These calculated values have been blurred a little, so none is exact

approximate HSE06 run on wurtzite AlN, oxygen on the nitrogen site beside gallium substituting for aluminum finished: energy of the +1/-1 transition below the conduction band bottom = 1.1 eV